Estimated by a model fitted to DFT

When Ge on B's site next to Y on B's site in h-BN (P63/mmc) is calculated with surrogate HSE06 (remark: shallow levels aren't counted), the transition level above valence band (+2/+1) is 0.31 eV.
When chromium hopping between interstitial positions in β-gallium(III) oxide (charge state +4) is calculated with surrogate HSE06, the migration barrier is 1.18 eV.
When S on O's site next to Sn on In's site in bixbyite In2O3 (Ia-3) is calculated with surrogate HSE06 (remark: shallow levels aren't counted), the transition level above valence band (+5/+3) is 0.52 eV.
We ran ML-predicted HSE06 on Ge on Si's site next to interstitial C in α-quartz SiO2 (P3221) and found that its binding energy (positive if they attract) (Ge_Si(0) + C_i(+2) → Ge_Si–C_i(+2)) is 0.41 eV.
We ran ML-estimated HSE06 on a vacancy–fluorine defect pair (V_N–F_i) in wurtzite gallium(III) nitride and found that its binding energy (positive if they attract) (v_N(+1) + F_i(+1) → v_N–F_i(+2)) is 2.65 eV.
When a silver–nitrogen defect pair (Ag_In–N_P) in zinc-blende indium(III) phosphide is calculated with ML-predicted HSE06, the binding energy (positive if they attract) (Ag_In(-2) + N_P(0) → Ag_In–N_P(-2)) is 0.21 eV.
When a hafnium–silicon defect pair (Hf_Sn–Si_O) in rutile stannic oxide (P42/mnm) is calculated with surrogate HSE06, the binding energy (positive if they attract) (Hf_Sn(0) + Si_O(+2) → Hf_Sn–Si_O(+2)) is 0.35 eV.
We ran ML-HSE06 on an indium–nickel defect pair (In_Hf–Ni_i) in hafnia (HfO2) (Pca21) and found that its binding energy (positive if they attract) (In_Hf(-1) + Ni_i(+1) → In_Hf–Ni_i(0)) is 0.47 eV.
When vacancy-assisted diffusion of substitutional chlorine on oxygen sites in hexagonal lanthana (charge state +3) is calculated with surrogate HSE06, the migration barrier is 0.8 eV.
When an iron–germanium defect pair (Fe_Al–Ge_Al) in wurtzite aluminum nitride is calculated with ML-predicted HSE06, the binding energy (positive if they attract) (Fe_Al(-1) + Ge_Al(+1) → Fe_Al–Ge_Al(0)) is 0.62 eV.
When vacancy-assisted diffusion of substitutional cobalt on carbon sites in diamond-cubic carbon (charge state 0) is calculated with ML-r2SCAN, the migration barrier is 7.02 eV.
We ran estimated HSE06 on a tin–copper defect pair (Sn_Al–Cu_i) in sapphire (aluminum oxide) and found that its binding energy (positive if they attract) (Sn_Al(+1) + Cu_i(+3) → Sn_Al–Cu_i(+4)) is -1.39 eV.